Estimated by a model fitted to DFT

Formula	Method	Remark	Work of separation [J m-2]
tetragonal YSi₂(001) with a tetragonal ZrAl₃(001) overlayer	surrogate r2SCAN+rVV10	-	3.19
cubic YB₁₂(111) with a trigonal TiSe₂(0001) overlayer	surrogate r2SCAN+rVV10	-	0.66
Pnma BaCeO3(001) on Fm-3m PbSe(100)	surrogate r2SCAN+rVV10	-	0.7
L12 NbRh₃(100) with a bcc Ta(110) overlayer	surrogate r2SCAN+rVV10	-	5.99
hexagonal ScTe(10-10) with an α-Pa(110) overlayer	surrogate r2SCAN+rVV10	-	1.64
trigonal CaZn₂As₂(10-11) with a cubic MgAu(100) overlayer	surrogate r2SCAN+rVV10	this method failed a lab check: work of separation	1.11
rhombohedral LaAlO₃(10-14) with a monoclinic Cu₂SnS₃(010) overlayer	surrogate r2SCAN+rVV10	-	1.07
rhombohedral Sr₂NI(10-14) with a hexagonal CdS(10-10) overlayer	surrogate r2SCAN+rVV10	-	0.67
monoclinic ZnSiO₃(110) with a monoclinic TaTe₂(20-1) overlayer	surrogate r2SCAN+rVV10	this method failed a lab check: work of separation	0.35
cubic HfRu(100) with a trigonal Ag₂F(01-11) overlayer	surrogate r2SCAN+rVV10	-	3.8
Pnma ZrGe(110) on P-4m2 AlInP2(001) [zincblende (100)]	surrogate r2SCAN+rVV10	this method failed a lab check: work of separation	1.52
fluorite-type HgF₂(111) with a hexagonal AuSn(0001) overlayer	surrogate r2SCAN+rVV10	this method failed a lab check: work of separation	1.43